BaLaPO5 in P3_221; ML-DFT-r2SCAN (remark: without LO-TO splitting); highest Γ-point phonon frequency 1022 cm⁻¹